Mg2BeSn4HgSb8 (P1); ML-HSE06; optical permittivity ε_opt 13.4
monolayer WS2 on Hf(10-10); ML-r2SCAN+rVV10 with HSE06 band edges (remark: this method failed a lab check); Schottky barrier height for electrons 0.84 eV
calcium selenide (P63mc, hexagonal), (10-10) surface, from the bulk band edges; ML-HSE06; ionization energy 5.88 eV
MgCa4Si2N6 (Fddd, orthorhombic), lithium substitutional on magnesium; ML-HSE06 (remark: further charges may be stable); acceptor level (0/-1) above Ev 0.42 eV
amorphous HfO2–Ta2O5–Nb2O5 (81.7 mol% HfO2, 11.8 mol% Ta2O5, 6.5 mol% Nb2O5); ML-r2SCAN with HSE06's shift (remark: a learned potential made the glass; this method failed a lab check); estimated optical band gap Eg from the Tauc plot 4.53 eV
InBi/GaN(000-1) Schottky contact; ML-r2SCAN with HSE06 band edges (remark: this method failed a lab check); Schottky barrier height for electrons 1.81 eV
NpNiNaO3 (Cm, monoclinic); ML-HSE06; estimated bandgap 1.98 eV
junction between SrHf0.75Sn0.25O3 and SrHfO3, coherently strained to (001)-oriented Ba0.5Ca0.5Sn0.75Ti0.25O3; an ML model of a dielectric-dependent hybrid+SOC (remark: this method failed a lab check); VBM of SrHf0.75Sn0.25O3 relative to SrHfO3 -0.07 eV
Pb(111)/brookite-type TiO2(110) stack; ML-r2SCAN+rVV10 with HSE06 band edges; Schottky barrier height for electrons 0.43 eV
amorphous Al2O3-B2O3-Bi2O3 (molar ratio 53:43:4); ML-r2SCAN (remark: a learned potential made the glass); total dielectric constant (electronic + ionic) 6.73
amorphous Sn51Si19Se17In13; ML-r2SCAN+rVV10 (remark: a learned potential made the glass); formation energy per atom (E_form) 0.00 eV atom⁻¹
HgLi2S2 (C2/m, monoclinic), mercury self-interstitial, Δμ at the growth limit of lowest defect ΔHf; ML-r2SCAN+rVV10 with HSE06 band edges (remark: further charges may be stable); defect formation energy with EF halfway between the VBM and CBM 1.74 eV